Surrogate-model predictions

Task: estimate the ML-r²SCAN+rVV10 result for cubic Ir(110)/orthorhombic YCuS$_2$(001) (remark: this method failed a lab check: work of separation).
Answer: work of interfacial separation 1.63 J/m2

Q: What does ML-r²SCAN+rVV10 give for MgCu2-type NdPt$_2$(100)/monoclinic Cu$_6$Sn$_5$(001)?
A: The work of interfacial separation is 2.73 J/m2.

Task: estimate the ML-r²SCAN+rVV10 result for β-Ta$_2$N(0001)/orthorhombic AlGaN$_2$(010) [wurtzite (10-10)] (remark: this method failed a lab check: work of separation).
Answer: work of interfacial separation 4.22 J/m2

Task: estimate the ML-r²SCAN+rVV10 result for cubic LaS(100)/cubic antiperovskite K$_3$OI(100) (remark: this method failed a lab check: work of separation).
Answer: work of interfacial separation 1.13 J/m2